Estimates from a network trained on simulations for real and hypothetical materials:

crystal & method & remark & V$_{th}$ shift [V] \\
\hline
amorphous SiO2/HfO2 with an oxide layer of 75% V and 25% In & ML-DFT (r2SCAN) & a learned potential made the glass; this method failed a lab check; the HfO2 is largely crystalline & -0.179 \\
amorphous SiO$_2$/HfO$_2$ with a mixed-oxide dipole layer (75% V, 25% Ho) & ML-DFT (r2SCAN) & a learned potential made the glass; this method failed a lab check; the HfO2 is largely crystalline & -0.195 \\
amorphous SiO$_2$/HfO$_2$ with a mixed-oxide dipole layer (75% Ce, 25% Gd) & ML-DFT (r2SCAN) & a learned potential made the glass; this method failed a lab check; the HfO2 is largely crystalline & -0.478 \\
amorphous SiO$_2$/HfO$_2$ with a mixed-oxide dipole layer (75% Na, 25% Y) & ML-DFT (r2SCAN) & a learned potential made the glass; this method failed a lab check; the HfO2 is largely crystalline & -1.359 \\
amorphous SiO$_2$/HfO$_2$ with a mixed-oxide dipole layer (75% Li, 25% P) & ML-DFT (r2SCAN) & a learned potential made the glass; this method failed a lab check; the HfO2 is largely crystalline & -0.783 \\
amorphous SiO$_2$/HfO$_2$ with a mixed-oxide dipole layer (50% Al, 50% Ba) & ML-DFT (r2SCAN) & a learned potential made the glass; this method failed a lab check; the HfO2 is largely crystalline & -0.737 \\
amorphous SiO$_2$/HfO$_2$ with a mixed-oxide dipole layer (50% Gd, 50% Li) & ML-DFT (r2SCAN) & a learned potential made the glass; this method failed a lab check; the HfO2 is largely crystalline & -0.703 \\
amorphous SiO2/HfO2 with an oxide layer of 50% Pm and 50% Nb & ML-DFT (r2SCAN) & a learned potential made the glass; this method failed a lab check; the HfO2 is largely crystalline & -0.290 \\
amorphous SiO$_2$/HfO$_2$ stack with an oxide layer whose cations are 50% rubidium and 50% vanadium at a combined areal density of 3.6×10¹⁴ cm⁻² & ML-DFT (r2SCAN) & a learned potential made the glass; this method failed a lab check; the HfO2 is largely crystalline & -1.223 \\
amorphous SiO$_2$/HfO$_2$ stack with an oxide layer whose cations are 50% beryllium and 50% cerium at a combined areal density of 10.9×10¹⁴ cm⁻² & ML-DFT (r2SCAN) & a learned potential made the glass; this method failed a lab check; the HfO2 is largely crystalline & -0.318 \\
NbO_x-inserted amorphous SiO$_2$/HfO$_2$ & ML-DFT (r2SCAN) & a learned potential made the glass; this method failed a lab check; the HfO2 is largely crystalline & -0.238 \\
amorphous SiO2/HfO2 with an oxide layer of 75% V and 25% Eu & ML-DFT (r2SCAN) & a learned potential made the glass; this method failed a lab check; the HfO2 is largely crystalline & -0.255 \\